Calculated results with some random noise added

Q: What does approximate HSE06 give for the O vacancy paired with the O vacancy in monoclinic ZrO2?
A: The fixed-charge binding energy (q = +3) is -0.17 eV.

Task: estimate the approximate HSE06 result for nitrogen replacing a sulfur atom next to a V_Mo vacancy in 2H-MoS2 [P63/mmc] (remark: N_S–v_Mo can rearrange into a lower defect).
Answer: binding energy, neutral complex from neutral partners 0.79 eV

Q: What does approximate HSE06 give for a nearest-neighbor pair of a H_i interstitial and a N atom occupying an O site in monoclinic HfO2?
A: The energy released by the reaction N_O(-1) + H_i(-1) → N_O–H_i(-2) is 0.22 eV.

Q: What does approximate HSE06 give for a vacancy of Ge next to a vacancy of O in rutile GeO2 (remark: v_Ge–v_O can rearrange into a lower defect)?
A: The location of ε(-1/-2) above the valence band edge is 1.39 eV.

Task: estimate the approximate HSE06 result for the nearest-neighbour configuration of the Mg_B substitutional defect and a single S atom replacing N in c-BN.
Answer: pair binding energy at total charge +1 -0.12 eV

Task: estimate the approximate HSE06 result for a single O atom replacing C in the first coordination shell of Ge occupying one Si site in 4H-SiC.
Answer: transition level above valence band (+1/0) 2.79 eV

Task: estimate the approximate r2SCAN result for Zn(i)(+2) in bixbyite Y2O3.
Answer: hopping barrier for long-range diffusion (in all three dimensions) 0.99 eV

Q: What does approximate HSE06 give for substitutional Zn on the Cu sublattice beside Zn on the Cu site in cuprite Cu2O (remark: the host may rearrange around Zn_Cu–Zn_Cu(-1))?
A: The binding energy (positive if they attract) (Zn_Cu(-1) + Zn_Cu(0) → Zn_Cu–Zn_Cu(-1)) is 0.77 eV.

Q: What does approximate HSE06 give for F substituting for O paired with the O monovacancy at nearest-neighbour distance in anatase TiO2 [I41/amd]?
A: The binding energy (positive if they attract) (Fermi level at mid-gap) is -0.13 eV.

Task: estimate the approximate HSE06 result for the F_O-S_O complex in β-Ga2O3 (remark: the host may rearrange around F_O–S_O(+5); F_O–S_O(+5) may not be converged; S_O(+4) may not be converged; the host may rearrange around S_O(+4)).
Answer: fixed-charge binding energy for F_O(+1) + S_O(+4) → F_O–S_O(+5) -1.14 eV

Task: estimate the approximate HSE06 result for the 1NN complex of a single Zr atom replacing Al with Zn occupying one Al site in α-Al2O3 (remark: Zn_Al–Zr_Al(-3) has rearranged away from the named sites; some electrons of Zn_Al–Zr_Al(-3) may be the host's own).
Answer: binding energy for Zn_Al(-1) + Zr_Al(-1) + e⁻ → Zn_Al–Zr_Al(-3) -0.07 eV

Q: What does approximate HSE06 give for a vacant In site and N at a site normally held by O side by side in InGaZnO4 [P2/m] (an ordered alloy) (remark: N_O–v_In(+4) may not be converged; N_O(+5) may not be converged; the host may rearrange around v_In(0))?
A: The binding energy evaluated at the valence band's top is 5.48 eV.

Q: What does approximate HSE06 give for gold replacing a silicon atom paired with substitutional sulfur on the silicon sublattice in Si-I?
A: The +1/0 level relative to the VBM is 0.43 eV.

Q: What does approximate HSE06 give for Cl hopping via vacancies in SnO [P4/nmm] (tetragonal, on O's site, paired with a vacancy of O, charge +3) (remark: The lowest form's or the saddle's largest moves, in the smaller cell and then in HSE06, add up to over 0.8 Å, so HSE06's value is less sure)?
A: The migration barrier (within the (0 0 1) plane) is 1.14 eV.

Q: What does approximate HSE06 give for interstitial W atoms [+2] in InGaAs2 (ordered zinc-blende, unpaired electrons: 2) (remark: The search reached its limit of time before it had tried every likely hop, so a lower path is likelier than usual; If the spin changes on the way, to 4 unpaired electrons, the barrier in HSE06 could be as low as 0.90 eV)?
A: The diffusion barrier (within the (0 0 1) plane) is 0.56 eV.

Task: estimate the approximate HSE06 result for N substituting for O in ZrSiO4 [I41/amd].
Answer: ε(+2/+1) − E_V 1.39 eV

Task: estimate the approximate HSE06 result for an extra H atom between lattice sites directly beside an interstitial H atom in cubic Sc2O3 [Ia-3].
Answer: binding energy (positive if they attract) (H_i(-1) + H_i(+1) → H_i–H_i(0)) 0.35 eV

Task: estimate the approximate HSE06 result for Be on Ga's site next to Ga on As's site in zinc-blende GaAs (remark: at or just beyond a band edge in HSE06).
Answer: location of ε(-2/-3) above the valence band edge 1.58 eV

Q: What does approximate HSE06 give for a B_Al substitution next to a vacant nitrogen site in wurtzite AlN [P63mc] (remark: B_Al–v_N(-3) can rearrange into a lower defect; B_Al–v_N can rearrange into a lower defect)?
A: The ε(-1/-3) referenced to the valence band edge is 5.23 eV.

Task: estimate the approximate HSE06 result for a complex of a H atom at an interstitial site and a H interstitial in hexagonal La2O3.
Answer: binding energy for all-neutral constituents 3.35 eV

Q: What does approximate r2SCAN give for Zr in interstitial configuration in charge state +2 in ZnS (zinc-blende)?
A: The migration barrier (in all three dimensions) is 0.4 eV.

Q: What does approximate HSE06 give for a C atom occupying a P site next to the In vacancy in cubic InP [F-43m] (remark: C_P–v_In can rearrange into a lower defect; v_In can rearrange into a lower defect)?
A: The energy released by the reaction C_P(-1) + v_In(-2) → C_P–v_In(-3) is -0.24 eV.

Task: estimate the approximate HSE06 result for the O_C substitutional defect and Ge substituting for C on neighbouring sites in diamond (C).
Answer: pair binding energy for a Fermi level at mid-gap 2.32 eV

Task: estimate the approximate HSE06 result for the Li_Ga-Mn_Ga pair in wurtzite GaN.
Answer: +1/0 ionization level above the VBM 0.32 eV